Estimates, from a fitted model

For each compound: ML-estimated Debye temperature θ_D [K]; ML-estimated bulk modulus [gigapascals]; ML-estimated CTE [10⁻⁶/K]; ML-estimated atomic volume [Å³/atom]
Eu$_2$P$_{2.9}$Se$_{0.1}$Pd 268, 74, 13, 21.8
cubic PdCo$_2$ [Fd$\bar{3}$m] 390, 190, 14, 12.43
CsFe$_2$Ge$_2$ 210, 36.5, 20, 23.5
TaFe1.36V0.64 374, 235, 9, 13.66
Zr$_2$MgP$_2$ 440, 114, 10, 18.14
TiCoP$_{0.08}$Sb$_{0.92}$ 424, 142, 9, 16.64
LaCuSi$_2$ 427, 100, 13, 18.84
Y$_2$(WO$_4$)$_3$ 281, 45.3, 5.8, 16.74
GdAl$_4$Ge$_2$Rh 369, 98, 10, 18.73
YBPt$_2$ 265, 175, 10, 15.86
ZrV2Mo 304, 160, 7.4, 16.47
SiNi$_7$ 467, 205, 12, 10.84
Ta$_4$Mn$_4$Co$_2$Si$_7$C 472, 213, 9, 12.68
trigonal YSrCo$_{1.98}$Fe$_{2.02}$O$_7$ [P31c] 411, 124, 9, 12.45
LuMn$_3$B$_2$ 500, 161, 10, 11.77
EuPd$_3$Sb 178, 94, 14, 19.32